Learned estimates of DFT results for possibly hypothetical materials (not simulated directly).

When glassy IGZO (Ga:In:Zn = 49:45:6) is calculated with ML-r²SCAN+rVV10 (remark: a learned potential made the glass), the mass density is 6.07 g cm⁻³.
We ran ML-r²SCAN+D3 on amorphous Sn39Si11Ga4Te46 (remark: a learned potential made the glass) and found that its formation energy per atom is -0.03 eV atom⁻¹.
We ran ML-r²SCAN+rVV10 on the AgAuF4(100)/La2O2Se(0001) interface (remark: this method failed a lab check) and found that its work of separation is 1.04 J m-2.
We ran ML-r2SCAN on Pt5Ga3 on AlGaN2(000-1) and found that its energy per unit interface area is 1.57 J m-2.
When a film of MgZn on a-HfO2, interfacial oxygen 2 nm⁻² is calculated with ML-r2SCAN (remark: a learned potential made the glass; this method failed a lab check), the effective work function of the metal on the dielectric is 3.46 eV.
We ran ML-r²SCAN+rVV10 on the MnAs homobilayer (remark: this method failed a lab check) and found that its work of separation is 0.461 J m-2.
We ran ML-r2SCAN on the (001) surface of Y2Cu7Al3 (space group P2/m) and found that its work function φ is 4.04 eV.
When barium vacancy diffusion in orthorhombic HfBa2O4 (space group Pnma) (ion charge: 2, path: the easiest) is calculated with ML-HSE06 on a learned potential's paths, the migration energy barrier is 1.15 eV.